Values estimated by a neural network for real and hypothetical materials (not calculations).

| Compound | Symmetry | System | Method | Remark | Result |
|---|---|---|---|---|---|
| Au2BiTe3 | R-3 | neutral Bi vacancy, Bi-rich | ML-r2SCAN+rVV10 | - | defect formation enthalpy ΔHf 1.1 eV |
| Ca2Ta2Mn2PtO11 | Pnma, #62 | - | ML-r2SCAN+U | without LO-TO splitting | highest Γ-point phonon frequency 843 cm⁻¹ |
| CsLi2BS3 | Pnma, #62 | - | ML-DD-r2SCANH with spin-orbit coupling | - | estimated band-gap energy 5.4 eV |
| amorphous Hf40As32Te28 | - | - | ML-r2SCAN with HSE06's shift | a learned potential made the glass; this method failed a lab check | estimated optical band gap Eg from the Tauc plot 1.8 eV |
| SiGe(001)–Ti2AlC interface | - | - | ML-r2SCAN with HSE06 band edges | this method failed a lab check | φBn 0.5 eV |
| Rb2Se5 | P212121 | - | ML-HSE06 | - | estimated band-gap energy 1.7 eV |
| Hf3GeO8 | P-43m, #215 | Al incorporated on the Ge sublattice | ML-r2SCAN with HSE06 band edges | further charges may be stable | (1+/0) defect level above the top of the valence band 0.8 eV |
| Hf2CoIrAs2 | Pm, #6 | Mo incorporated on the As sublattice | ML-r2SCAN with HSE06 band edges | further charges may be stable | (1+/0) defect level above the top of the valence band 0.5 eV |
| Na4Ti3NiGeO11 | Amm2, #38 | - | ML-r2SCAN | - | electron effective mass m* 1.6 m0 |
| Ba4Sr2AlIn2O12 | P-1, #2 | - | ML-r2SCANh | - | electronic contribution to the dielectric constant 4.0 |
| Pt2Au4Zn | I4/mmm, #139 | - | ML-r2SCAN | - | bulk modulus B 173 GPa |
| Mg7Si2Sb2 (110) | Cmm2, #35 | - | ML-r2SCAN+rVV10 | - | ionisation energy 3.7 eV |
| TiN(100) (Fm-3m) on CsPbCl3(100) (Pm-3m) | - | - | ML-r2SCAN+rVV10 with HSE06 band edges | this method failed a lab check | φBn -0.4 eV |
| RhF3 | R-3c | Ga on Rh's site, in the growth that favours it most | ML-r2SCAN with HSE06 band edges | further charges may be stable | ΔHf (EF = E_VBM + Eg/2) 0.1 eV |
| CdS(0001)A (P6_3mc)/Cu2MgSiS4(010) (Pmn2_1) junction | - | - | ML-r2SCAN+rVV10 with HSE06 band edges | - | hole barrier from CdS into Cu2MgSiS4 -0.5 eV |
| HfTi2S4 (021) | C2/m, #12 | - | ML-r2SCAN | - | surface energy 0.7 J/m2 |